Properties predicted by machine learning for materials that may not exist

ML-r2SCAN+rVV10 run on ZnMoO₄ (112̄2) (P3) finished: surface energy = 0.52 J/m2
ML-r2SCAN+rVV10 run on two-layer HfSiTe (remark: this method failed a lab check) finished: work of separation = 0.442 J/m²
ML-r2SCAN+rVV10 with HSE06 band edges run on cubic PbS(111) covered by monoclinic Y₂SiO₅(111̄) finished: valence offset (film less substrate) = -3.24 eV
ML-r²SCAN run on MnGa₂AgIr₄Pt₈ (R3̄m), Ag/Ir site exchange, charge: 0 finished: energy to exchange two nearby atoms = -0.20 eV
ML-HSE06 run on PaNp₂Pd₆ (Immm) finished: predicted band gap = 0.00 eV
an ML model of the study of adsorption in HSE06+D4 (starting from r2SCAN's structures) run on PbIn₂ (131) (Cmmm) finished: adsorption energy of O by HSE06+D4 = 0.74 eV
ML-r²SCAN run on Hf₄Ni₁₃Ge₇ (R3) finished: shear modulus = 73 GPa
ML-r²SCAN run on MnRhSi (Pnma) finished: predicted band gap = 0.00 eV
ML-r2SCAN with HSE06's shift run on amorphous P22Te53S25 (remark: a learned potential made the glass; this method failed a lab check) finished: predicted Tauc gap = 0.75 eV
ML-r²SCAN run on a-HfO₂/Hf₃Si interface (remark: a learned potential made the glass; this method failed a lab check) finished: effective work function = 3.50 eV
ML-r2SCAN+rVV10 run on YAlO₃(001)–Os(0001) interface (remark: this method failed a lab check) finished: work of separation = 1.71 J/m²
ML-r2SCAN+rVV10 with HSE06 band edges run on rock-salt NbN(100)/tetragonal ZnSiAs₂(110) (remark: this method failed a lab check) finished: electron barrier = 1.28 eV
ML-r2SCAN+rVV10 run on Se5O4F22 (I41/a), (103) surface finished: surface energy = 0.11 J/m2
ML-r²SCAN run on Ga₂AsP(001)/Nb₃Ga interface finished: interface energy = 0.41 J/m²
ML-r²SCAN run on SrNi2Sn2 (C2/m) finished: formation energy = -0.41 eV/atom
ML-r²SCAN run on Rh₆Ge₅C₂ (P6̄2m) finished: mean linear thermal expansion at 300 K = 9.0 ppm/K
ML-r²SCAN run on a-HfO₂/crystalline HfN interface (remark: a learned potential made the glass) finished: unrelaxed work of separation = 2.78 J/m²
ML-r2SCAN+rVV10 with HSE06 band edges run on Fm-3m LaS(100) on P-3m1 SnS2(0001) (remark: this method failed a lab check) finished: electron barrier = 0.33 eV
ML-r²SCAN run on Na3YBiSb (Pbcm), temperature: 300 finished: mean lattice thermal conductivity with one isotope of each element at 300 K by the Boltzmann equation in r2SCAN = 0.87 W/(m K)
ML-r2SCAN+rVV10 with HSE06 band edges run on TaN(101̄0) (P6̄m2)/trigonal SrGeTeO₆(0001) (remark: this method failed a lab check) finished: electron barrier = 3.78 eV
ML-r2SCAN+rVV10 run on hexagonal Co(101̄0) on an orthorhombic ScAlN₂(100) [wurtzite (11-20)] substrate (remark: this method failed a lab check) finished: work of separation = 2.48 J/m²
ML-r2SCAN+rVV10 run on Mg₆Sn₆Sb₉As₂P (P2₁/c) (remark: without LO-TO splitting) finished: highest zone-center phonon = 332 cm-1
ML-r²SCAN run on Sr₃ErRhO₆ (R3̄c) finished: electronic permittivity = 4.41
ML-r2SCAN+rVV10 with HSE06 band edges run on tetragonal TaMoN(001)/orthorhombic LiC(101) (remark: this method failed a lab check) finished: electron barrier = 0.50 eV